Crystal, Space group, Method, Result
orthorhombic Al₂MnSc₈, Immm, ML-r2SCAN, states at Fermi level 0.77 per eV per atom
NaAl7V4O16, Imma, ML-r2SCANh, magnetic moment 0.001 μB/atom